# ML estimates for materials that may not exist (not first-principles results)

[ML-r2SCAN meta-GGA] trigonal RhSi2O(VO4)3 (P321) (remark: without LO-TO splitting): highest optical phonon frequency at Γ = 1137 cm-1
[ML-r2SCAN meta-GGA] hexagonal yttrium rhodium silicide (YRh3Si2) (P6/mmm), V_Rh[0], Rh-rich: defect formation enthalpy ΔH_f = 2.53 eV
[ML-HSE06 hybrid DFT] tetragonal Sr8As2N3 (I4mm): predicted band-gap energy = 0.00 eV
[ML-r²SCAN+rVV10] tetragonal MoSi2(101) with a rhombohedral RbNdO2(0001) overlayer, coincidence cell 3 (remark: this method failed a lab check): work of separation W_sep = 0.42 J m-2
[ML-HSE06 hybrid DFT] orthorhombic Li3BS3 (Pnma), Pm_Li (remark: further charges may be stable; 4f levels left out): transition level ε(0/-) measured from the VBM = 3.85 eV
[ML-r²SCAN, quasi-harmonic to first order] monoclinic terbium tantalum oxide (TbTaO4) (P2/c): mean linear thermal expansion coefficient at 300 K from r2SCAN = 7.1 ppm/K
[ML-r²SCAN+rVV10] triclinic ThMg9Sn2P6O30 (P1): incompressibility = 114 GPa
[ML-r²SCAN with hybrid band edges] amorphous Be2Lu2O5 on GaN (remark: a learned potential made the glass; this method failed a lab check): E_c(Be2Lu2O5) - E_c(GaN) = 1.94 eV
[ML-HSE06 hybrid DFT] orthorhombic calcium magnesium tin oxide (Ca2MgSn6O15) (Ima2): high-frequency relative permittivity = 3.48
[ML-HSE06 on a learned potential's paths] triclinic C7H9NO2 (P-1), migration of the O vacancy, ion charge: -2, path: the easiest: migration barrier = 1.09 eV
[ML-HSE06 hybrid DFT] tetragonal barium manganese arsenide (Ba4MnAs4) (P42/nmc): predicted band-gap energy = 0.00 eV
[ML-r2SCAN meta-GGA] VSi–amorphous HfO2 interface, with 7 interfacial O atoms per nm² (remark: a learned potential made the glass): work of separation W_sep without relaxation = 2.88 J m-2
[ML-HSE06 + spin-orbit coupling] CdSe0.3125Te0.6875/Cd0.5Mg0.5Te on CdSe0.3125Te0.6875(110) (remark: this method failed a lab check): E_v(CdSe0.3125Te0.6875) - E_v(Cd0.5Mg0.5Te) = 0.16 eV
[ML-r²SCAN+rVV10] tetragonal AlGaAs2(100) [zincblende (110)] with an orthorhombic YGe(111) overlayer (remark: this method failed a lab check): work of separation W_sep = 1.45 J m-2
[ML-r2SCAN meta-GGA] cubic SnZn7 intermetallic (P-43m), Zn–Sn antisite pair, charge: 0: swap energy ΔE_swap for two nearby atoms = 0.11 eV
[ML-r²SCAN with HSE06's shift] amorphous Cu35Si31N20Ge14 oxide (remark: a learned potential made the glass; this method failed a lab check): predicted optical band gap (Tauc) = 4.17 eV